These calculated values have been blurred a little, so none is exact

Crystal  System  Theory  Binding energy of the pair in charge state +1 [eV]
monoclinic ZrO2  F_O-Y_Zr complex  approximate HSE06  0.17